{"compound": "Ta(110) on TaN(110) (rock salt structure)", "method": "ML-r2SCAN+rVV10", "remark": "this method failed a lab check", "interface separation energy [J/m2]": 4.59}
{"compound": "TiN(001) bonded to MnP-type IrSi(011)", "method": "ML-r2SCAN+rVV10", "remark": "this method failed a lab check", "interface separation energy [J/m2]": 1.96}
{"compound": "CuAu(101) bonded to calcite-type MgCO3(10−14)", "method": "ML-r2SCAN+rVV10", "remark": "this method failed a lab check", "interface separation energy [J/m2]": 0.48}
{"compound": "Sn(100) bonded to Mo-terminated A15-type Mo3Si(001)", "method": "ML-r2SCAN+rVV10", "remark": "this method failed a lab check", "interface separation energy [J/m2]": 2.51}
{"compound": "Bi(0001) bonded to pseudobrookite-type Ta3N5(011)", "method": "ML-r2SCAN+rVV10", "remark": "this method failed a lab check", "interface separation energy [J/m2]": 0.45}
{"compound": "Ga(010) bonded to V-terminated A15-type V3Si(001)", "method": "ML-r2SCAN+rVV10", "remark": "this method failed a lab check", "interface separation energy [J/m2]": 3.05}
{"compound": "TiN(001) bonded to rock salt-type CaO(110)", "method": "ML-r2SCAN+rVV10", "remark": "this method failed a lab check", "interface separation energy [J/m2]": 1.27}
{"compound": "Ga(010) bonded to Ca-terminated orthorhombic perovskite-type CaTiO3(010)", "method": "ML-r2SCAN+rVV10", "remark": "this method failed a lab check", "interface separation energy [J/m2]": 0.89}
{"compound": "Ca(111) bonded to SiO2(0001) (quartz type)", "method": "ML-r2SCAN+rVV10", "remark": "this method failed a lab check", "interface separation energy [J/m2]": 0.19}
{"compound": "Sr(111) on LiF(110) (rock salt structure)", "method": "ML-r2SCAN+rVV10", "remark": "this method failed a lab check", "interface separation energy [J/m2]": 0.43}
{"compound": "AgMg(110) bonded to TiO2(101) (anatase type)", "method": "ML-r2SCAN+rVV10", "remark": "this method failed a lab check", "interface separation energy [J/m2]": 1.12}
{"compound": "Ce(111) bonded to β-YF3-type YF3(111)", "method": "ML-r2SCAN+rVV10", "remark": "this method failed a lab check", "interface separation energy [J/m2]": 0.99}
{"compound": "Cu3Au(111) bonded to Sr-terminated orthorhombic perovskite-type SrHfO3(101)", "method": "ML-r2SCAN+rVV10", "remark": "this method failed a lab check", "interface separation energy [J/m2]": 1.02}
{"compound": "Pb(001) bonded to spinel-type ZnAl2O4(001)", "method": "ML-r2SCAN+rVV10", "remark": "this method failed a lab check", "interface separation energy [J/m2]": 0.41}
{"compound": "Al(111) bonded to CrB-type NbB(010)", "method": "ML-r2SCAN+rVV10", "remark": "this method failed a lab check", "interface separation energy [J/m2]": 3.82}
{"compound": "Bi(0001) bonded to FeB-type TiB(101)", "method": "ML-r2SCAN+rVV10", "remark": "this method failed a lab check", "interface separation energy [J/m2]": 1.42}
{"compound": "Ni(111) bonded to caesium chloride-type RuSi(110)", "method": "ML-r2SCAN+rVV10", "remark": "this method failed a lab check", "interface separation energy [J/m2]": 4.22}
{"compound": "Cu(111) bonded to rock salt-type TaC(001)", "method": "ML-r2SCAN+rVV10", "remark": "this method failed a lab check", "interface separation energy [J/m2]": 2.48}
{"compound": "Sn(100) bonded to fluorite-type CaF2(110)", "method": "ML-r2SCAN+rVV10", "remark": "this method failed a lab check", "interface separation energy [J/m2]": 0.33}
{"compound": "TiN(001) bonded to tugarinovite-type MoO2(010)", "method": "ML-r2SCAN+rVV10", "remark": "this method failed a lab check", "interface separation energy [J/m2]": 1.54}
{"compound": "K(110) bonded to orthorhombic perovskite-type NaTaO3(010)", "method": "ML-r2SCAN+rVV10", "remark": "this method failed a lab check", "interface separation energy [J/m2]": 0.53}
{"compound": "Cu(111) bonded to Ti-terminated 211 MAX-type Ti2AlN(0001)", "method": "ML-r2SCAN+rVV10", "remark": "this method failed a lab check", "interface separation energy [J/m2]": 4.41}
{"compound": "Ru(0001) bonded to rock salt-type NbC(110)", "method": "ML-r2SCAN+rVV10", "remark": "this method failed a lab check", "interface separation energy [J/m2]": 5.02}
{"compound": "CuAu(101) on Ta2O5(100) (B-type pentoxide structure)", "method": "ML-r2SCAN+rVV10", "remark": "this method failed a lab check", "interface separation energy [J/m2]": 0.74}